Task: estimate the ML-r2SCAN+rVV10 result for monolayer MoTe2 on Nb2CS2.
Answer: unrelaxed work of adhesion 0.4 J/m²

Task: estimate the ML-r2SCAN+rVV10 result for NiAl(110)/ML Sb$_{2}$Te$_{3}$.
Answer: unrelaxed work of adhesion 1.0 J/m²

Task: estimate the ML-r2SCAN+rVV10 result for Ni(111)/ML GaTe.
Answer: unrelaxed work of adhesion 1.1 J/m²

Q: What does ML-r2SCAN+rVV10 give for As(01$\bar{1}$2)/ML α-In$_{2}$Se$_{3}$ (tetrahedral In down)?
A: The unrelaxed work of adhesion is 0.3 J/m².

Task: estimate the ML-r2SCAN+rVV10 result for Al(100)/ML SnS$_{2}$.
Answer: unrelaxed work of adhesion 7.5 J/m²

Task: estimate the ML-r2SCAN+rVV10 result for monolayer InSe on ZrTe2.
Answer: unrelaxed work of adhesion 0.3 J/m²

Q: What does ML-r2SCAN+rVV10 give for Hf(0001)/ML BiOI?
A: The unrelaxed work of adhesion is 1.0 J/m².

Task: estimate the ML-r2SCAN+rVV10 result for TiS$_{2}$/ML MoSSe (Se side down).
Answer: unrelaxed work of adhesion 0.3 J/m²

Task: estimate the ML-r2SCAN+rVV10 result for Sn(101)/ML MoSSe (S side down).
Answer: unrelaxed work of adhesion 0.4 J/m²

Task: estimate the ML-r2SCAN+rVV10 result for Au(110)/ML arsenene.
Answer: unrelaxed work of adhesion 1.0 J/m²

Q: What does ML-r2SCAN+rVV10 give for monolayer GeSe on AuIn2(111)?
A: The unrelaxed work of adhesion is 0.6 J/m².

Task: estimate the ML-r2SCAN+rVV10 result for HfN(100)/ML InSe.
Answer: unrelaxed work of adhesion 2.2 J/m²

Q: What does ML-r2SCAN+rVV10 give for Fe(100)/ML MoS$_{2}$?
A: The unrelaxed work of adhesion is 1.6 J/m².

Task: estimate the ML-r2SCAN+rVV10 result for W(110)/ML GaTe.
Answer: unrelaxed work of adhesion 1.3 J/m²

Q: What does ML-r2SCAN+rVV10 give for monolayer HfSe2 on Nb(100)?
A: The unrelaxed work of adhesion is 2.3 J/m².

Q: What does ML-r2SCAN+rVV10 give for monolayer Bi2Se3 on 1T-TaS2?
A: The unrelaxed work of adhesion is 0.3 J/m².